Approximate values from a learned model for known or invented materials (not simulated directly):

ML-r2SCAN, quasi-harmonic to first order gives Sr5La5CuNi4O20 in P1 a mean linear thermal expansion at 300 K by r2SCAN of 11.6 10⁻⁶/K.

ML-r2SCAN, quasi-harmonic to first order predicts that Li2Cd2SbP in R3m has a mean linear thermal expansion at 300 K by r2SCAN of 19.0 10⁻⁶/K.

ML-r2SCAN, quasi-harmonic to first order predicts that Ni3Cu13 in P4/mmm has a mean linear thermal expansion at 300 K by r2SCAN of 13.7 10⁻⁶/K.

ML-r2SCAN, quasi-harmonic to first order predicts that AlCr2BO6 in P2_1 has a mean linear thermal expansion at 300 K by r2SCAN of 4.9 10⁻⁶/K.